# Approximate values from a learned model

When Pb3Ag deposited on amorphous Al2O3 is calculated with ML-r2SCAN meta-GGA (remark: a learned potential made the glass; this method failed a lab check), the gate electrode EWF is 4.03 eV.